{"formula": "Sb₂TeSe₂", "sg": "R3̄m", "xc": "ML-r2SCAN+rVV10", "average electron effective mass [mₑ]": 0.157}
{"formula": "AgMn₂InTe₄", "sg": "Cm", "case": "As at the Te position", "xc": "ML-r2SCAN+rVV10 with HSE06 band edges", "remark": "further charges may be stable", "trap level E_t − E_v (0/−) [eV]": 0.13}